Mg5Au4Al intermetallic in #123 by ML-r2SCAN => plasma energy ħω_p 7.87 eV
CaLa2Pd9 intermetallic in #123 by ML-r2SCAN => modulus of elasticity in shear 42.6 GPa
strontium calcium iridium oxide (Sr3CaIr2O9) in #14 by ML-r2SCAN => ΔEf -2.18 eV/atom
P-31m barium antimonate (10-11) grown on P63/mmc indium monoselenide (0001) by ML-r²SCAN+rVV10 (remark: this method failed a lab check) => work of separation 0.29 J/m^2
CsAl3S5 in P21/c by ML-r²SCAN+rVV10 => average electron effective mass 0.61 mₑ
Ba2AuCu2 intermetallic in #63 by ML-r2SCAN => modulus of elasticity in shear 12.7 GPa
interface between LaCu2 and InGaP2(110) by ML-r2SCAN => interface energy per unit area -1.38 J/m^2
calcium palladium oxide (Ca2Pd3O8) in #12, temperature: 300 by ML-r²SCAN+rVV10 => average lattice thermal conductivity κL at room temperature without isotope scattering (Boltzmann transport equation, r2SCAN) 19.2 W m-1 K-1
I-42d CdSiAs2(101) on P63/mmc Ru(0001) by ML-r²SCAN+rVV10 (remark: this method failed a lab check) => work of separation 2.37 J/m^2
CsRbGeSe3 in #12 by ML-r²SCAN+rVV10 => ΔEf -1.04 eV/atom
francium potassium silver phosphide (FrK2Ag3P2) in #166, (02-21) surface plane by ML-r²SCAN+rVV10 => surface energy per unit area 0.57 J/m^2
icosahedral boron arsenide (B6As), Sn at the As position by ML-DD-RSH-CAM (remark: further charges may be stable) => (0/-) thermodynamic transition level above the valence band edge 1.23 eV
Al19Ge4Rh11(110) slab in #11 by ML-r2SCAN => surface energy per unit area 1.45 J/m^2
amorphous indium-germanium-tellurium-selenium (49 at.% In, 9 at.% Ge, 8 at.% Te and 34 at.% Se) by ML-r²SCAN+rVV10 (remark: a learned potential made the glass) => Young's modulus (Y) 38.0 GPa
BaAg4In4 intermetallic in #137, (101) surface plane by an ML model of the study of adsorption in HSE06 (starting from r²SCAN's structures) => HSE06-calculated sulfur adsorption energy ΔE_S -1.30 eV
InxGa1−xSb (x = 0.4375)/HgxCd1−xS (x = 0.625) heterostructure on GaSb(110) by ML-HSE06 + SOC (remark: this method failed a lab check) => hole barrier from In0.4375Ga0.5625Sb into Hg0.625Cd0.375S 1.39 eV
MgAl4As4Te in P21, (210) surface, from the bulk band edges by ML-r2SCAN => VBM depth below vacuum 5.60 eV
interface between Ti3Cu4 and AlGaSb2(110) by ML-r2SCAN => interface energy per unit area 0.22 J/m^2
zinc platinum sulfide (ZnPt4S5) in #15 by ML-r²SCAN+rVV10 => B0 126 GPa
amorphous Ta48Ga13Se39 by ML-r²SCAN+rVV10 (remark: a learned potential made the glass) => Young's modulus (Y) 81 GPa
Zn0.5Mg0.5S/Al0.3125In0.6875As0.3125P0.6875 on ZnS0.9375Se0.0625(001) by ML-HSE06 + SOC (remark: this method failed a lab check) => hole barrier from Zn0.5Mg0.5S into Al0.3125In0.6875As0.3125P0.6875 -1.90 eV
scandium bismuth selenide (Sc2BiSe) in #141, (100) surface plane by ML-RPBE => adsorption energy of atomic nitrogen at the GGA-RPBE level 0.14 eV
a-Hf18Si6Zr5Ti4.3O66.7 by ML-r2SCAN (remark: a learned potential made the glass) => dielectric constant κ (static) 16.7
CuAu(101)/α-silicon nitride-structured silicon nitride (10−10) interface by ML-r²SCAN+rVV10 with HSE06 band edges => Schottky barrier to the conduction band 4.34 eV